ML estimates (not simulated directly):

Calculations on SrAcFeTaO6 (P-1) with ML-r2SCAN+U yield an estimated energy gap of 2.54 eV.
With ML-r2SCAN with HSE06 band edges, we obtain for a phosphorus vacancy defect in rhombohedral K₃Be₃Ge₃P₁₇ (R3̄c, No. 167) (remark: further charges may be stable) a trap level E_t − E_v (+/0) of 0.84 eV.
With ML-HSE06 + SOC, we obtain for MgS0.75Te0.25/InAs on InP(001) (remark: this method failed a lab check) a conduction-band offset (second layer minus the first layer) of -1.37 eV.
Calculations on orthorhombic Ti₃O₆N₈(1 0 0) (P2₁2₁2, No. 18) with ML-r2SCAN+rVV10 yield a γ_surf of 0.45 J m-2.
With ML-r2SCAN+rVV10, we obtain for rhombohedral CaGe₃Se₆(112̄6) (R3, No. 146) a γ_surf of 0.35 J m-2.
With ML-r2SCAN+rVV10, we obtain for a RbCaF₃(110) [Pm3̄m]/BeS(110) [F4̄3m] stack (remark: this method failed a lab check) a work of separation of 1.02 J m-2.
With ML-r2SCAN+U, we obtain for monoclinic Rb₂Fe₂TeSeO₁₂ (C2/c, No. 15) an average electron effective mass of 4.3 m0.
Calculations on PdSn3 on diamond(110) with ML-r²SCAN yield an interface energy E_int of 4.09 J m-2.
Calculations on amorphous Si₀.₄₅B₀.₃Mg₀.₂₅O₁.₄₆N₀.₀₉ with ML-r2SCAN+rVV10 (remark: a learned potential made the glass) yield a mass density of 2.41 g/cm³.
Calculations on orthorhombic Ba₃La₄Er₂TeO₁₅ (P2₁2₁2₁, No. 19) with ML-r²SCAN yield an average electron effective mass of 1.17 m0.
With ML-HSE06 + SOC, we obtain for the InₓGa₁₋ₓP (x = 0.4375)–InₓAl₁₋ₓP (x = 0.6875) heterointerface (substrate: GaAs(110)) (remark: this method failed a lab check) a conduction-band offset (second layer minus the first layer) of 0.03 eV.
With ML-r2SCAN+U+rVV10, we obtain for rhombohedral Na₂PbMnCl₆ (R3, No. 146) an average electron effective mass of 3.0 m0.
Calculations on Y₂SiO₅(001) (X2 oxyorthosilicate type) covered by Al(111) with ML-r2SCAN+rVV10 with HSE06 band edges yield a Schottky barrier Φ_n of 2.38 eV.
Calculations on tetragonal La₂CoHf₃O₁₀ (I4̄m2, No. 119) with ML-r2SCAN+U yield an E_form of -3.55 eV per atom.
Calculations on amorphous SnO₂-La₂O₃-ZnO-Al₂O₃ (molar ratio 66.3:10.5:17.4:5.8) with ML-r²SCAN (remark: a learned potential made the glass) yield a static relative permittivity ε_r of 15.8.
Calculations on orthorhombic niobia (Nb₂O₅) (Pmmn, No. 59) with ML-r2SCANh yield a static dielectric constant ε_0 of 25.8.
With ML-r2SCAN with HSE06 band edges, we obtain for substitutional gallium on the chlorine site in monoclinic Pr₃AsS₅Cl₂ (Cc, No. 9) (remark: further charges may be stable; 4f levels left out) a trap level E_t − E_v (+/0) of 1.49 eV.
Calculations on a TiIr contact on AlGaAs₂(001) with ML-r2SCAN with HSE06 band edges (remark: this method failed a lab check) yield a Schottky barrier Φ_n of 0.77 eV.
Calculations on monoclinic BaGaO₂Br (C2/m, No. 12) with ML-r²SCAN yield an average electron effective mass of 0.39 m0.
Calculations on rhombohedral SrHf₇Si₂Ge (R3̄, No. 148) with ML-r²SCAN yield an E_form of -0.43 eV per atom.
Calculations on the (104) surface of TaMnIr2 (P4/mmm) with ML-r²SCAN yield a γ_surf of 2.41 J m-2.
With ML-HSE06, we obtain for monoclinic Be₃Te₂Se(0 1 0) (Cc, No. 9) (from the bulk band edges) a VBM depth below vacuum of 5.80 eV.
With ML-r²SCAN, we obtain for a stack with a mixed oxide of magnesium (75%) and ytterbium (25%) between amorphous SiO₂ and amorphous HfO₂ (remark: a learned potential made the glass; this method failed a lab check; the HfO2 is largely crystalline) a ΔV_th of -0.333 V.
With an ML model of a dielectric-dependent hybrid + SOC, we obtain for the NaTaO₃–BaₓSr₁₋ₓTiO₃ (x = 0.5) heterointerface (substrate: SrTiO₃(001)) (remark: this method failed a lab check) a conduction-band offset (second layer minus the first layer) of -0.48 eV.